Properties predicted by machine learning for known or invented materials (not first-principles results)

Formula & Theory & Specific interfacial energy [J m⁻²] \\
\hline
GaP(100) contacted by ScAg4 & ML-r²SCAN & 0.30 \\